# Approximate values from a learned model for real and hypothetical materials (not first-principles results)

Ra3ZnTa2O9 (space group P-3m1) by ML-DFT (r2SCAN) => hole mass 1.93 mₑ
Lu2MnCoC4O12 (space group R-3, no. 148) by ML-r2SCAN+U => hole mass 8.9 mₑ
Sr3Al3B2O3F15 (space group P2_1/c, no. 14) by ML-DFT (r2SCAN) => hole mass 26.6 mₑ
K2AgI5 (space group Fmmm, no. 69) by ML-r2SCAN+rVV10 => hole mass 0.58 mₑ
Ca2Ge3O8 (space group P2_1/c, no. 14) by ML-DFT (r2SCAN) => hole mass 11.2 mₑ
C15H15I2NO4 (space group P-1) by ML-r2SCAN+rVV10 => hole mass 7.1 mₑ
Ge2Sb4H30C12O3 (space group C2/m, no. 12) by ML-r2SCAN+rVV10 => hole mass 3.6 mₑ
Ta9O21(AsO4) (space group I-4, no. 82) by ML-DFT (r2SCAN) => hole mass 5.6 mₑ
C12H24B2F8Na5NdO21 (space group R32) by ML-r2SCAN+rVV10 => hole mass 21.3 mₑ
K2UTl2S7 (space group P2_1, no. 4) by ML-r2SCAN+rVV10 => hole mass 1.92 mₑ
N18H14Mo (space group P2_12_12, no. 18) by ML-r2SCAN+rVV10 => hole mass 11.8 mₑ
Rb2PbO3 (space group P6_3/mcm, no. 193) by ML-DFT (r2SCAN) => hole mass 5.7 mₑ
SrBi2Se4 (space group Cmcm, no. 63) by ML-r2SCAN+rVV10 => hole mass 0.67 mₑ
Ac2Tl3Ga2SbI8 (space group C2) by ML-r2SCAN+rVV10 => hole mass 0.69 mₑ
Fr5PtO6 (space group C2/m, no. 12) by ML-DFT (r2SCAN) => hole mass 8.0 mₑ
AgNiF3 (space group Cmcm, no. 63) by ML-r2SCAN+U => hole mass 5.7 mₑ